Surrogate-model predictions

Calculations on tetragonal La2O2Te (101) on an orthorhombic Cs2Se3 (110) substrate with ML-estimated r²SCAN+rVV10 yield a work of separation of 0.5 J/m².
With ML-estimated r²SCAN+rVV10, we obtain for monoclinic NbTe2 (20-1) on a monoclinic PbTi3O7 (001) substrate (remark: this method failed a lab check: work of separation) a work of separation of 0.4 J/m².